Predictions of a model fitted to DFT (not calculations)

Calculations on the (110) surface of O4 Sc1 V1 (space group C2/m, no. 12) with an ML model of the study of adsorption in HSE06 (starting from r2SCAN+rVV10's structures) yield a ΔE_ads(CO) at the HSE06 level of -0.24 eV.
Calculations on the (102) surface of Ga2 N1 P1 (space group I4̄2d, no. 122) with an ML model of the study of adsorption in HSE06+D4 (starting from r2SCAN's structures) yield an energy of adsorption of sulfur from D4-corrected HSE06 of -0.49 eV.
With ML-RPBE, we obtain for the (110) surface of Ag1 Pt2 Tl1 (space group Fm3̄m, no. 225) a RPBE-calculated adsorption energy E_ads for OH of 0.80 eV.
With ML-RPBE, we obtain for the (010) surface of BaRhAs2 (space group Fmm2) an adsorption energy of atomic oxygen at the GGA-RPBE level of -0.24 eV.